compound	functional	remark	threshold voltage shift [V]
stack with a mixed oxide of terbium (75%) and phosphorus (25%) between amorphous SiO2 and amorphous HfO2	ML-DFT (r2SCAN)	a learned potential made the glass; this method failed a lab check; the HfO2 is largely crystalline	-0.359
stack with a mixed oxide of cerium (75%) and tellurium (25%) between amorphous SiO2 and amorphous HfO2	ML-DFT (r2SCAN)	a learned potential made the glass; this method failed a lab check; the HfO2 is largely crystalline	-0.560
stack with a mixed oxide of carbon (50%) and dysprosium (50%) between amorphous SiO2 and amorphous HfO2	ML-DFT (r2SCAN)	a learned potential made the glass; this method failed a lab check; the HfO2 is largely crystalline	-0.403
stack with a mixed oxide of germanium (75%) and strontium (25%) between amorphous SiO2 and amorphous HfO2	ML-DFT (r2SCAN)	a learned potential made the glass; this method failed a lab check; the HfO2 is largely crystalline	-0.407
a-SiO2/CeO_x/a-HfO2	ML-DFT (r2SCAN)	a learned potential made the glass; this method failed a lab check; the HfO2 is largely crystalline	-0.486
amorphous SiO2/HfO2 with an oxide layer of Ta, at 10.9×10¹⁴ cations/cm²	ML-DFT (r2SCAN)	a learned potential made the glass; this method failed a lab check; the HfO2 is largely crystalline	-0.220
amorphous SiO2/HfO2 with an oxide layer of 50% Ca and 50% Zr, at 10.9×10¹⁴ cations/cm²	ML-DFT (r2SCAN)	a learned potential made the glass; this method failed a lab check; the HfO2 is largely crystalline	-0.494
stack with a mixed oxide of molybdenum (50%) and tellurium (50%) between amorphous SiO2 and amorphous HfO2	ML-DFT (r2SCAN)	a learned potential made the glass; this method failed a lab check; the HfO2 is largely crystalline	-0.651
stack with a mixed oxide of radium (50%) and strontium (50%) between amorphous SiO2 and amorphous HfO2	ML-DFT (r2SCAN)	a learned potential made the glass; this method failed a lab check; the HfO2 is largely crystalline	-1.201
amorphous SiO2/HfO2 with an oxide layer of Gd, at 3.6×10¹⁴ cations/cm²	ML-DFT (r2SCAN)	a learned potential made the glass; this method failed a lab check; the HfO2 is largely crystalline	-0.446
amorphous SiO2/HfO2 with an oxide layer of 75% B and 25% Y	ML-DFT (r2SCAN)	a learned potential made the glass; this method failed a lab check; the HfO2 is largely crystalline	-0.229
amorphous SiO2/HfO2 with an oxide layer of 75% Sn and 25% Zr	ML-DFT (r2SCAN)	a learned potential made the glass; this method failed a lab check; the HfO2 is largely crystalline	-0.057